Estimated by a model fitted to DFT

Within estimated r2SCAN+rVV10, RbBr(100)/NdPdBi(100) is found to have an ideal work of separation of 0.56 J/m².